These calculated values have been blurred a little, so none is exact.

Using approximate DFT (r2SCAN), we find that the E(dopant in In₀.₂₅Ga₀.₇₅N) − E(dopant in GaN) for the chlorine interstitial at the interface between In₀.₂₅Ga₀.₇₅N and the GaN(0001) substrate (2.85 × 10¹⁴ atoms per square centimeter) is -0.91 eV.
With the approximate hybrid DFT (HSE06) functional, the partitioning energy (bulk Si₀.₇₅Ge₀.₂₅ minus bulk Si) for sulfur substituted for germanium or silicon at the interface of Si₀.₇₅Ge₀.₂₅ grown on Si(001) (1.69 × 10¹⁴ atoms per square centimeter) (remark: the alloy is an ordered stand-in) works out to about 0.0 eV.
The partitioning energy (bulk Si₀.₅Ge₀.₅ minus bulk Si) that approximate hybrid DFT (HSE06) assigns to Zn in place of Ge or Si at the interface of Si0.5Ge0.5 on Si(110) (1.19×10¹⁴ per cm²) (remark: the alloy is an ordered stand-in) is -0.5 eV.
Turning to Mn incorporated on Al or Ga sites at the Al₀.₂₅Ga₀.₇₅N/GaN(0001) heterojunction interface (2.85 × 10¹⁴ atoms per square centimeter), the approximate DFT (r2SCAN) E(dopant in Al₀.₂₅Ga₀.₇₅N) − E(dopant in GaN) amounts to about 0.0 eV.
With exchange and correlation described by approximate DFT (r2SCAN), the partitioning energy (bulk Si₀.₅Ge₀.₅ minus bulk Si) for Zn in place of Ge or Si at the interface of Si0.5Ge0.5 on Si(110) (1.19×10¹⁴ per cm²) (remark: the alloy is an ordered stand-in) is about -0.51 eV.
Our approximate hybrid DFT (HSE06) estimate of the partitioning energy (bulk Si minus bulk Si₀.₇₅Ge₀.₂₅) for Se in place of Ge or Si at the interface of Si on Si0.75Ge0.25(001) (1.66×10¹⁴ per cm²) (remark: the alloy is an ordered stand-in) is -0.02 eV.
